| Crystal | Theory | Remark | Work per unit area to separate the interface into two free surfaces [J m⁻²] |
|---|---|---|---|
| Nb3Sn(111) (Pm-3n)/Ge(100) (Fd-3m) junction | ML-r2SCAN+rVV10 | this method failed a lab check | 3.33 |
| CuS2(100) (Pa-3)/SnO(001) (P4/nmm) junction, fit 2 | ML-r2SCAN+rVV10 | this method failed a lab check | 0.50 |
| BaO(100) (Fm-3m)/CoAsS(010) (Pca21) junction | ML-r2SCAN+rVV10 | this method failed a lab check | 0.53 |
| Cu(111) (Fm-3m)/GeTe(111) (Fm-3m) junction | ML-r2SCAN+rVV10 | this method failed a lab check | 1.43 |
| P-3m1 Ag2F(10-10) on P63/mmc WSe2(0001) | ML-r2SCAN+rVV10 | this method failed a lab check | 0.58 |
| Cmce LaOS(111) on P63/mmc MoTe2(0001) | ML-r2SCAN+rVV10 | this method failed a lab check | 0.39 |
| P63/mmc Tc(0001) on Fm-3m SnF3(100) | ML-r2SCAN+rVV10 | this method failed a lab check | 0.96 |
| HfZrO4(001) (P21) [ferroelectric hafnia (100)]/SrTiN2(001) (P4/nmm) junction | ML-r2SCAN+rVV10 | this method failed a lab check | 1.30 |
| KLuS2(10-14) (R-3m)/Cs2ZrCl6(110) (Fm-3m) junction | ML-r2SCAN+rVV10 | this method failed a lab check | 0.27 |
| Pm-3m TbHg(110) on R-3 Pd20Te7(11-20) | ML-r2SCAN+rVV10 | this method failed a lab check | 2.89 |
| P4mm PbTiO3(100) on Cc Cu2SnS3(010) | ML-r2SCAN+rVV10 | this method failed a lab check | 0.87 |
| RuO2(100) (P42/mnm)/LaAlO3(11-20) (R-3c) junction | ML-r2SCAN+rVV10 | this method failed a lab check | 2.24 |
| ZnTiO3(10-14) (R-3)/ZnPdF6(01-12) (R-3) junction | ML-r2SCAN+rVV10 | this method failed a lab check | 0.88 |
| NbO2(100) (I41/a)/ZrO2(001) (P42/nmc) junction, fit 3 | ML-r2SCAN+rVV10 | this method failed a lab check | 1.38 |
| BiOF(001) (P4/nmm)/AgInSe2(103) (I-42d) junction | ML-r2SCAN+rVV10 | this method failed a lab check | 0.37 |
| Al5C3N(0001) (P63/mmc)/Mg2V2O7(001) (P-1) junction | ML-r2SCAN+rVV10 | this method failed a lab check | 0.94 |
| Cmcm YGe(111) on R-3m Ca2PI(10-14) | ML-r2SCAN+rVV10 | this method failed a lab check | 0.86 |
| Pbam Ru5Si3(010) on F-43m AlP(111)A | ML-r2SCAN+rVV10 | this method failed a lab check | 2.79 |
| Ag2BaGeS4(110) (I-42m)/MnBi(10-10) (P63/mmc) junction | ML-r2SCAN+rVV10 | this method failed a lab check | 0.80 |
| Mg(0001) (P63/mmc)/CaMg2N2(0001) (P-3m1) junction | ML-r2SCAN+rVV10 | this method failed a lab check | 0.73 |
| BaAgSb(0001) (P63/mmc)/NiSi(111) (Pnma) junction | ML-r2SCAN+rVV10 | this method failed a lab check | 1.27 |
| ZrN(100) (Fm-3m)/BaZrO3(100) (Pm-3m) junction | ML-r2SCAN+rVV10 | this method failed a lab check | 2.05 |
| Fm-3m TbAs(100) on F-43m SiGe(110) | ML-r2SCAN+rVV10 | this method failed a lab check | 1.09 |
| Ti3SiC2(0001) (P63/mmc)/GaN(100) (F-43m) junction, fit 2 | ML-r2SCAN+rVV10 | this method failed a lab check | 5.86 |